At the ML-DFT (r2SCAN) level, lithium beryllium phosphate (R3) shows a modulus of elasticity in shear of 66 GPa.